Formula  Space group  System  Theory  Remark  Result
glassy GeSbTeSe (atomic ratio Ge:Sb:Te:Se = 26:28:23:23)  -  -  an ML model of a learned potential  -  density 5.4 g/cc
monoclinic In2HfS3  P21/m  -  an ML model of a calculation of effective masses (r2SCAN on HSE06's structure, without spin-orbit coupling)  -  average effective mass of holes 0.4 m_e
CaAlF5  C2/c  Ca on Al's site  ML-r2SCAN with HSE06 band edges  further charges may be stable  (0/1-) level relative to the valence band maximum 3.0 eV
monoclinic ordered SiTe1.5S0.5  Cm  silicon-site palladium  ML-HSE  further charges may be stable  (0/1-) level relative to the valence band maximum 0.9 eV
scandium trialuminide (100) on top of palladium(111)  -  -  ML-r2SCAN+rVV10  this method failed a lab check  work of separation 4.6 J/m^2
amorphous N21H49Mg30 at 2.522 g/cm³  -  -  ML-r²SCAN  a learned potential made the glass  static dielectric constant 10
monoclinic BaSn3S4  P21/m  -  ML-HSE  -  predicted band gap Eg 1.5 eV
hexagonal DyZnGa  P63mc  (10-10) slab  ML-RPBE  -  Ead of N using RPBE -1.3 eV
tetragonal BeSiAs2  I-42d  -  ML-TASK  -  predicted band gap Eg 1.7 eV
tetragonal In2MoO6  P42/mnm  molybdenum-site niobium  ML-HSE  further charges may be stable  (0/1-) level relative to the valence band maximum 0.7 eV
gadolinium antimonide (100) on top of thallium iodide (010)  -  -  ML-r2SCAN+rVV10 with HSE06 band edges  this method failed a lab check; 4f levels left out  φBn 0.6 eV
bismuth ferrite (11-20) with a neodymium phosphate (010) overlayer  -  -  ML-r2SCAN+rVV10 with HSE06 band edges  4f levels left out  valence band offset Ev(NdPO4) − Ev(BiFeO3) -1.2 eV
In0.1875Al0.0625Ga0.75As/indium phosphide heterostructure, (001) orientation, at the in-plane lattice constant of GaAs  -  -  ML-HSE06+SOC  this method failed a lab check  conduction band offset Ec(InP) − Ec(In0.1875Al0.0625Ga0.75As) 0.0 eV
cadmium diphosphide (110) with a ferroelectric orthorhombic zirconia(110) overlayer, lattice match 3  -  -  ML-r2SCAN+rVV10 with HSE06 band edges  -  valence band offset Ev(ZrO2) − Ev(CdP2) -2.9 eV
Td-WTe2/ML hafnium disulfide junction  -  -  ML-r2SCAN+rVV10  -  unrelaxed work of separation W_sep 0.3 J/m^2
monoclinic Sr2Au6PtGe  C2/m  -  ML-r²SCAN  -  plasma frequency ωp 3.9 eV
cubic RuS2  Pa-3  -  ML-r²SCAN  -  static k value 18
orthorhombic Sr4CrTaO8  Cmmm  at 300 K  ML-r²SCAN  -  κ_lat without phonon-isotope scattering 4 W/(m K)
AgZn2SmO4  I-42m  Zn vacancy  ML-r2SCAN with HSE06 band edges  further charges may be stable; 4f levels left out  (0/1-) level relative to the valence band maximum 0.8 eV
LiPd(10-11) on top of gallium(II) sulfide (0001)  -  -  ML-r2SCAN+rVV10 with HSE06 band edges  this method failed a lab check  φBn 0.3 eV
trigonal AlSiAsS  P3m1  -  ML-r2SCAN and r2SCAN+rVV10  -  optical permittivity ε_opt 7.1
interface between Zr3Au and InAlAs2(110)  -  -  ML-r²SCAN  -  interfacial energy γ -0.2 J/m^2
tantalum disulfide/ML tungsten diselenide junction  -  -  ML-r2SCAN+rVV10 with HSE06 band edges  this method failed a lab check  φBn 1.9 eV
tetragonal N6Cu7  I4/mmm  (110) slab  ML-RPBE  -  ΔE_ads(COOH) at the RPBE level -0.5 eV
zinc(0001)/ML germanium selenide junction  -  -  ML-r2SCAN+rVV10 with HSE06 band edges  this method failed a lab check  φBn 0.8 eV
HfAg3Pd2PtSe5  P-43m  neutral Ag vacancy, Ag-rich  ML-r²SCAN  -  formation energy E_f 0.3 eV
rhombohedral NaScTi2O6  R3  -  ML-r²SCAN  -  conduction-band effective mass 6 m_e
monoclinic Na2MoO2F4  C2/m  -  ML-r2SCAN+rVV10  -  hole eff. mass 9 m_e
crystalline vanadium carbide/a-Al2O3 stack, with 7 O/nm² at the interface  -  -  ML-r²SCAN  a learned potential made the glass  unrelaxed work of separation 2.4 J/m^2
glassy LaCNH (atomic ratio La:C:N:H = 4:70:5:21, 2.760 g/cc)  -  -  ML-r2SCAN+rVV10  a learned potential made the glass  E 436 GPa
tetragonal La2MgMn15Cr2Ru5W3  I4mm  -  ML-r²SCAN  -  plasma frequency ωp 1.9 eV
hexagonal TiV2CN2  P63/mmc  neutral nitrogen vacancy defect, N-rich  ML-r²SCAN  -  formation energy E_f 2.3 eV